Estimates only: a machine-learned model predicted what each named method would give, and no value below is a calculation or measurement. Some random noise has been added.

The solute segregation energy (energy with the dopant at its preferred interface site less that with it in the semiconductor) that estimated r2SCAN assigns to the Gd3Si5/Ge(110) interface with Ga on the Ge sublattice (remark: an idealized interface) is -0.7 eV.
Method: estimated r2SCAN; property: relaxed interfacial work of separation; structure: the Sn(100)/anti-anatase-type Mo2N(101) interface with 2.6e14 S atoms per square centimetre (remark: not checked against measurements); value: 0.8 J/m².
The pairwise binding energy obtained with estimated HSE06 for a defect pair in SiGe with an extra Cr atom between lattice sites next to the Nb interstitial (remark: all defects neutral) is 0.5 eV.
What does estimated r2SCAN give for the interfacial segregation energy (energy at the preferred interface site, taking the semiconductor interior as zero) of the Mg (hcp)/SiGe(001) interface with P on the Si sublattice (remark: an idealized interface)? -3.0 eV.
Note on a single Pt interstitial at the junction of YPb2 and Si(001) (remark: an idealized interface): best-site segregation energy with estimated r2SCAN is about -2.7 eV.
Density functional theory with estimated r2SCAN puts the work of separation (relaxed, with the impurity staying on whichever surface gives the lower energy) for the Cu(001)/rock salt-type VN(110) stack with an amount of Mn equivalent to 3/4 ML between the layers (remark: not checked against measurements) at 3.12 J/m².
For a system consisting of the defect in Si (Fd-3m) made by adding an interstitial Zn atom to the dopant-decorated vacancy Te3V, the estimated HSE06 interstitial detachment energy (cost of moving the added interstitial far from the cluster, all species neutral) is 2.0 eV.
This section concerns interstitial Co as a nearest neighbour of Na substituting for Y in bixbyite Y2O3, whose pair binding energy (neutral charge states, negative if unbound) in estimated HSE06 is 6.2 eV.
Evaluating the work of separation (relaxed, with the impurity staying on whichever surface gives the lower energy) for Ce(111) in contact with rock salt-type ZrC(001) across an interface containing 5.4 atoms of Ti per square nanometre (remark: not checked against measurements) with estimated r2SCAN gives 2.7 J/m2.
Estimated r2SCAN puts the interface segregation energy (lowest-energy interface site minus semiconductor bulk site) for a substitutional Mg atom at the SiGe(001) face beneath a layer of Gd (remark: an idealized interface) at -2.37 eV.
Our estimated HSE06 estimate of the defect-pair binding energy for the 1NN complex of the Al_i defect with Re occupying one Ca site in CaF2 (Fm-3m) (remark: all defects neutral) is 2.1 eV.
In this work, the pair binding energy (neutral charge states, negative if unbound) for Zn at an interstitial site as a nearest neighbour of a single C atom replacing O in rutile SnO2 at the estimated HSE06 level is 1.98 eV.
The estimated HSE06 value of the neutral-state binding energy for the first-neighbour pair formed by the Be_Ge substitutional defect and substitutional C on the Si site in SiGe, ordered as zinc blende (the real alloy is random) is 0.3 eV.
If estimated r2SCAN is used for Au(111) in contact with rhombohedral trifluoride-type AlF3(01-12) across an interface containing 9.7e14 Ti atoms per square centimetre (remark: not checked against measurements), the resulting work of adhesion (energy per area to part the interface into relaxed surfaces, leaving the impurity where the energy is lower) is about 1.0 J/m².
The neutral-pair binding energy for S occupying one Si site next to substitutional Cd on the Ge site in SiGe, ordered as zinc blende (the real alloy is random), according to estimated HSE06, is about 2.92 eV.
